Compound, Symmetry, System, Functional, Remark, E_form (EF at midgap) [eV]
SrW2TeO9, P21, "W on Te's site, in the growth that favours it most", ML-r²SCAN with HSE06 band edges, further charges may be stable, 2.08